# Properties predicted by machine learning for materials that may not exist (not first-principles results)

Compound & Space group & Method & Interband contribution to ε$_{2}$ at 1.5 eV \\
\hline
orthorhombic MgCu$_{6}$Zn$_{6}$ intermetallic & Immm & ML-DFT-r2SCAN & 29 \\
NiPd2Sb6 & P-31m & ML-DFT-r2SCAN & 46 \\
Lu5Sc4Se & I4/mmm & ML-r²SCAN+rVV10 & 19 \\
Hf2Pt3Al & Pmc21 & ML-DFT-r2SCAN & 25 \\
rhombohedral V$_{2}$Mn$_{2}$Zn$_{3}$ intermetallic & R$\bar{3}$m & ML-DFT-r2SCAN & 25 \\
hexagonal LuHgIn intermetallic & P$\bar{6}$2m & ML-DFT-r2SCAN & 34 \\
monoclinic palladium copper telluride (PdCuTe$_{4}$) & P2$_{1}$/c & ML-DFT-r2SCAN & 28 \\
tetragonal samarium palladium phosphide (SmPdP$_{2}$) & P4/nmm & ML-DFT-r2SCAN & 15 \\
cubic Sc$_{7}$Ti$_{2}$Al$_{3}$Cu$_{3}$Pd$_{3}$Pt$_{6}$ & F$\bar{4}$3m & ML-DFT-r2SCAN & 21 \\
cubic ZrMnPt$_{4}$ intermetallic & F$\bar{4}$3m & ML-DFT-r2SCAN & 29 \\
orthorhombic VRu$_{6}$Ga$_{5}$ intermetallic & Cmmm & ML-DFT-r2SCAN & 15 \\
tetragonal Al$_{2}$In$_{8}$CuSn$_{4}$Pd$_{3}$ & P4/mmm & ML-DFT-r2SCAN & 39 \\
Ba2Zn3MgAl4 & P-4m2 & ML-DFT-r2SCAN & 18 \\
tetragonal lanthanum scandium antimonide (LaScSb$_{2}$) & P4/mmm & ML-r²SCAN+rVV10 & 15 \\
orthorhombic Nb$_{6}$RhPt$_{5}$ intermetallic & Immm & ML-r²SCAN+rVV10 & 38 \\
trigonal MgV$_{3}$Be$_{2}$ intermetallic & P$\bar{3}$m1 & ML-DFT-r2SCAN & 28 \\
tetragonal Ta$_{2}$Ru$_{3}$Ti intermetallic & P4/mmm & ML-DFT-r2SCAN & 19 \\
tetragonal Mg$_{4}$Sc$_{2}$V$_{9}$Au$_{3}$ intermetallic & P4/mmm & ML-DFT-r2SCAN & 27 \\
orthorhombic iridium zinc silicide (Ir$_{3}$Zn$_{2}$Si) & Cmmm & ML-DFT-r2SCAN & 14 \\
Ba4In2Ag5 & P2/m & ML-DFT-r2SCAN & 17 \\
Mn4ZnPd6Pt2Rh3 & Pm & ML-DFT-r2SCAN & 31 \\
hexagonal strontium rhodium germanide (SrRh$_{2}$Ge$_{9}$) & P6/mmm & ML-DFT-r2SCAN & 30 \\
tetragonal La$_{4}$EuCoTeO$_{3}$ & P4mm & ML-DFT-r2SCAN & 6 \\
rhombohedral Ti$_{6}$TlGaTc$_{4}$ intermetallic & R3 & ML-DFT-r2SCAN & 30 \\
tetragonal Ca$_{2}$AgSn$_{8}$ intermetallic & P4/mmm & ML-DFT-r2SCAN & 33 \\
tetragonal TiSi$_{2}$Ni & P4mm & ML-DFT-r2SCAN & 29 \\
tetragonal LaRh$_{4}$Ir$_{2}$ intermetallic & I4/mmm & ML-DFT-r2SCAN & 37 \\
NbCoCuAl & F-43m & ML-DFT-r2SCAN & 36 \\
tetragonal Sr$_{8}$Ce$_{2}$Ga$_{14}$Cu intermetallic & I4/mmm & ML-DFT-r2SCAN & 27 \\
Sr2Pd4AgGa3 & P-4m2 & ML-DFT-r2SCAN & 17 \\
orthorhombic yttrium silver silicide (Y$_{2}$Ag$_{2}$Si) & Immm & ML-DFT-r2SCAN & 21 \\
hexagonal Mg$_{3}$Cr$_{4}$Sn$_{2}$ intermetallic & P$\bar{6}$2m & ML-DFT-r2SCAN & 25 \\